# A fitted model's guesses for real and hypothetical materials (not first-principles results)

[ML-r2SCAN] BaCaAg2Zn2 (P-3m1, no. 164): spectral reflectance R(λ) at 550 nm = 68.6 %